This document contains no calculations or measurements, only machine-learned estimates of what each named method would give. Some random noise has been added.

For interstitial Ti held at the vacancy-dopant cluster Mg3V in germanium, we find the ML-HSE06 interstitial detachment energy (cost of moving the added interstitial far from the cluster, all species neutral) to be 2.77 eV.
The work of separation (relaxed, with the impurity staying on whichever surface gives the lower energy) for a layer of NiAl(110) on a substrate of LiAlO2(100) (γ-LiAlO2 structure) with O at an areal density of 3.9 nm^-2 sandwiched between them (remark: this method failed a lab check: a work of adhesion's change between two substrates), according to ML-r2SCAN+rVV10, is 0.8 J/m2.
If ML-r2SCAN+rVV10 is used for an interface holding 9.3e14 atoms/cm² of S between Ti(0001) and rock salt-type HfC(001) (remark: this method has passed no lab check, and failed one on pairs that react), the resulting relaxed interfacial work of separation is about 1.2 J/m².
Evaluating the pair binding strength (energy by which the neutral pair lies below its separate neutral constituents) for monolayer MoS2 with the O adatom sitting right next to one O atom in place of a host S atom with ML-HSE06 gives 0.2 eV.
Checked the ML-HSE06 interstitial trapping energy for an interstitial Hf atom trapped by the vacancy-centred ZnV cluster in silicon (remark: all defects neutral) and got 3.5 eV.
The neutral-state binding energy for a single Li interstitial as a nearest neighbour of Au occupying one Si site in Si, according to ML-HSE06, is about 1.5 eV.
If you need the segregation energy per atom (most stable interface position minus a position inside the semiconductor) for interstitial Cr at the interface that Si(110) forms with Pt2Si (remark: an idealized interface), ML-r2SCAN gives -1.63 eV.
Result for a substitutional Sb atom directly beside Te on a host lattice site in Si, ML-HSE06 level, binding energy (neutral pair relative to its separate neutral parts, positive if bound): about 0.3 eV.
Here the complex binding energy (sum of the two neutral formation energies minus that of the neutral pair) for a vacancy left by a missing Zn atom paired with Co at a site normally held by In at nearest-neighbour distance in crystalline InGaZnO4, with Ga and Zn ordered in rows is given by ML-HSE06 as about 0.15 eV.
The table lists the ML-r2SCAN+rVV10 impurity-modified work of separation for Na(110) on LaAlO3(11-20) (rhombohedral perovskite structure) with S at an areal density of 6.2 nm^-2 between them (remark: this method failed a lab check: a work of adhesion's change between two substrates) as about 1.0 J/m2.
System: silicon containing an interstitial Mn atom attached to the vacancy-centred SbV cluster; functional: ML-HSE06; sequential binding energy (energy with which the preformed neutral cluster holds one further neutral interstitial): 3.02 eV.
Evaluating the association energy (energy released on pairing, with all species neutral) for a defect pair in monolayer MoTe2 with the Ti adatom next to a single S atom replacing Mo with ML-HSE06 gives about 2.9 eV.
Turning to the Mg-on-Ge substitution at the Sr/Ge(111) interface (remark: an idealized interface), the ML-r2SCAN segregation energy (dopant energy at the best interface site minus that inside the semiconductor) amounts to -0.60 eV.
The entry for the B interstitial adjacent to interstitial Ti in WS2 (P63/mmc) records the ML-HSE06 defect-pair binding energy (all species neutral, positive for attraction) as 2.2 eV.
With the ML-r2SCAN functional, the dopant segregation energy (positive if the dopant prefers the semiconductor interior to every interface site) for Se substituting for Si where CaGe meets Si(110) (remark: an idealized interface) works out to -2.6 eV.
Note on the defect formed when the Ti vacancy captures an interstitial C atom in TiO2 (I41/amd): pair binding energy (neutral charge states, negative if unbound) with ML-HSE06 is about 6.6 eV.
Applied to Cu at an interstitial site at the buried interface of VGe2 (CrSi2 type)-covered Si(001) (remark: an idealized interface), ML-r2SCAN gives the bulk-to-interface segregation energy as -1.64 eV.
